These calculated values have been blurred a little, so none is exact.

Based on approximate r2SCAN+rVV10 with HSE06 band edges, the valence band offset of AgInS2 with respect to BaTiO3 for the AgInS2(110) (I-42d)/BaTiO3(010) (Amm2) heterointerface is estimated at about 2.19 eV.
The approximate r2SCAN+rVV10 with HSE06 band edges data give the valence band offset of GdScO3 with respect to SrTiO3 for Pnma GdScO3(100) on Pm-3m SrTiO3(110) (remark: 4f levels left out) as about -0.5 eV.
For the valence band offset of PrNbO4 with respect to Mg2Si for the PrNbO4(010) (C2/c)/Mg2Si(111) (Fm-3m) heterointerface (remark: 4f levels left out), the approximate r2SCAN+rVV10 with HSE06 band edges value is -4.77 eV.
If approximate r2SCAN+rVV10 with HSE06 band edges is used for the V2O5(001) (P21/m)/CdS(10-10) (P63mc) heterointerface, the resulting valence band offset of V2O5 with respect to CdS is -1.91 eV.
For P-3m1 SrMg2As2(10-11) on F-43m BN(110), the valence band offset of SrMg2As2 with respect to BN expected from approximate r2SCAN+rVV10 with HSE06 band edges is 3.4 eV.
The valence band offset of BaSe3 with respect to GeAsSe for P-421m BaSe3(001) on Pnna GeAsSe(001), according to approximate r2SCAN+rVV10 with HSE06 band edges, is -0.36 eV.
Within the approximate r2SCAN+rVV10 with HSE06 band edges approximation, the valence band offset of B with respect to Bi2Se3 for R-3m B(01-12) on R-3m Bi2Se3(0001) takes the value about 0.73 eV.
The approximate r2SCAN+rVV10 with HSE06 band edges functional places the valence band offset of Ca3WO6 with respect to BaAu2P4 for the Ca3WO6(010) (P21/c)/BaAu2P4(001) (Fddd) heterointerface at about -3.02 eV.
